# Predictions of a model fitted to DFT for known or invented materials (not first-principles results)

Q: What does ML-r²SCAN give for the dilute limit of P doping in face-centered cubic palladium?
A: The E_sol relative to the pure solute element is -0.94 eV.

Task: estimate the ML-r²SCAN result for the dilute limit of Ba doping in copper (No. 225).
Answer: E_sol relative to the pure solute element 4.31 eV